A fitted model's guesses for known or invented materials (not first-principles results):

| formula | symmetry | system | method | result |
|---|---|---|---|---|
| WCrRuPt | Pmmm | (102) surface | an ML model of the study of adsorption in HSE06+D4 (starting from r2SCAN's structures) | adsorption energy E$_{ads}$ of CO calculated using HSE06 with the D4 dispersion correction -2.4 eV |
| Ba$_2$IrAgC | P4/mmm | (113)-oriented surface | ML-DFT (r2SCAN) | sulfur adsorption energy calculated with the r²SCAN functional -2.5 eV |